O8 P2 Zn3 [Cmce, No. 64], zinc vacancy (V_Zn) diffusion, ion charge: 2, path: the easiest by ML-r2SCAN on a learned potential's paths -> migration barrier 0.7 eV
amorphous Zr37Hf30La18Ni15 oxide by ML-r2SCAN+rVV10 (remark: a learned potential made the glass) -> ρ 6.9 g/cm^3
Pd3 S11 Sb2 Ta2(041) surface [Pbam, No. 55], from the bulk band edges by ML-r2SCAN -> ionization energy 5.6 eV
Ga2 Hg3 S6(100) surface [P21, No. 4] by ML-r2SCAN+rVV10 -> specific surface energy 0.4 J m⁻²
Hf2Pd/AlGaSb2(110) stack by ML-r2SCAN with HSE06 band edges (remark: this method failed a lab check) -> Schottky barrier Φ_n 0.3 eV
cubic InSb(100) on hexagonal MoSe2(0001) by ML-r2SCAN+rVV10 with HSE06 band edges -> valence-band edge of the film above that of the substrate 1.0 eV
C8H7NO4 [R-3m] by ML-r2SCAN+rVV10 -> ΔE_f -0.3 eV per atom
amorphous Si41B40Mg19 oxynitride with 64% N by ML-r2SCAN+rVV10 (remark: a learned potential made the glass) -> Young's modulus E 140 GPa
chalcopyrite AgInTe2(001) with a cubic ZrC(100) overlayer, coincidence cell 2 by ML-r2SCAN+rVV10 with HSE06 band edges (remark: this method failed a lab check) -> Schottky barrier Φ_n 0.5 eV
O8 Se2 Sn1 Tl2(0001) surface [R-3m, No. 166], from the bulk band edges by ML-r2SCAN+rVV10 -> ionization energy 5.9 eV
monolayer BiOI on Pd(111) by ML-r2SCAN+rVV10 with HSE06 band edges (remark: this method failed a lab check) -> Schottky barrier Φ_n -0.2 eV
O4 Sn1 Ti1 [Cm, No. 8], indium incorporated on the tin sublattice by ML-r2SCAN with HSE06 band edges (remark: further charges may be stable) -> charge-state transition level (+/0) referenced to the VBM 0.4 eV
Al1 Dy1 Sn1(171) surface [Cmcm, No. 63] by ML-r2SCAN -> specific surface energy 0.9 J m⁻²
NiCo2F6 [P42/mnm] by ML-r2SCAN+U -> shear modulus 38 GPa
junction between SrSn0.5Ti0.5O3 and KTa0.5Nb0.5O3 (substrate: SrTiO3(001)) by an ML model of a dielectric-dependent hybrid with spin–orbit coupling (remark: this method failed a lab check) -> valence-band edge of the first layer above that of the second layer -0.2 eV
Bi1 Mn2 O5 [Pc, No. 7] by ML-r2SCAN+rVV10 -> ΔE_f -1.8 eV per atom
Pm-3m PrCd(100) on Cmcm CaPtO3(011) by ML-r2SCAN+rVV10 (remark: this method failed a lab check) -> W_sep 5.0 J m⁻²
Fm-3m La(100) on F-43m GaP(110) by ML-r2SCAN+rVV10 with HSE06 band edges (remark: this method failed a lab check) -> Schottky barrier Φ_n 1.2 eV
Au1 Cl6 Na1 Rb2 [I4/mmm, No. 139], Na_Au–Au_Na double antisite, charge: 0 by ML-r2SCAN+rVV10 -> site-exchange energy for two neighboring atoms 1.4 eV
Sb2Te3 monolayer in contact with Ag(111) by ML-r2SCAN+rVV10 -> unrelaxed interfacial cleavage energy 0.8 J m⁻²
B4 Ir5 Sr2 [Fmmm, No. 69] by ML-r2SCAN -> shear modulus 110 GPa
Ge3 O8 Si1 [P3221, No. 154], gallium incorporated on the silicon sublattice by ML-r2SCAN with HSE06 band edges (remark: further charges may be stable) -> charge-state transition level (0/-) referenced to the VBM 2.2 eV
titanium [P63/mmc, No. 194], isolated W solute atom by ML-r2SCAN -> solution enthalpy referenced to the pure solute element 0.8 eV
C2 N3 Na1 [P21/c, No. 14], nitrogen vacancy (V_N) diffusion, ion charge: -3, path: the easiest by ML-r2SCAN on a learned potential's paths -> migration barrier 0.8 eV
C1 F2 Pr2(0001) surface [P-3m1, No. 164], from the bulk band edges by ML-r2SCAN (remark: 4f levels left out) -> ionization energy 3.9 eV
SiP [C2/m] by ML-r2SCAN -> r2SCAN electronic dielectric constant 9
Be on ZnO(000-1) by ML-r2SCAN with HSE06 band edges (remark: this method failed a lab check) -> Schottky barrier Φ_n -0.2 eV
Ge31Al7.7O36.8N24.5 glass by ML-r2SCAN (remark: a learned potential made the glass) -> estimated E_gap (incl. tail states) 2.7 eV
Ta(110) on SrO(001) (rock salt structure) by ML-r2SCAN+rVV10 with HSE06 band edges -> Schottky barrier Φ_n 0.6 eV
Ta14.4B13.7Al6.2O65.8 glass by ML-r2SCAN with HSE06's shift (remark: a learned potential made the glass; this method failed a lab check) -> estimated E_Tauc 5.0 eV
Ba1 Hf1 N2 [R-3m, No. 166] by ML-r2SCAN -> hole effective mass 0.6 m_e
P63/mmc K3P(0001) on I-42d SiO2(100), fit 2 by ML-r2SCAN+rVV10 (remark: this method failed a lab check) -> W_sep 1.6 J m⁻²